According to ML-DFT (r2SCAN), In2O5Sb (P-1, triclinic) has an elastic constant C13 of 84 GPa.